Estimates for ideal, clean interfaces

| compound | functional | remark | work of separation [J/m²] |
|---|---|---|---|
| film of YNi2 (111) (Fd-3m) on Au (100) (Fm-3m) | surrogate r²SCAN+rVV10 | - | 3.31 |
| film of MoO2 (10-1) (P21/c) on Ba2ZnN2 (110) (I4/mmm) | surrogate r²SCAN+rVV10 | this method failed a lab check: work of separation | 1.16 |
| film of Zr3Te (110) (I-4) on WS2 (0001) (P63/mmc) | surrogate r²SCAN+rVV10 | this method failed a lab check: work of separation | 1.81 |
| I4/mcm CoSn2(101) on Fm-3m LiCl(100) | surrogate r²SCAN+rVV10 | this method failed a lab check: work of separation | 0.22 |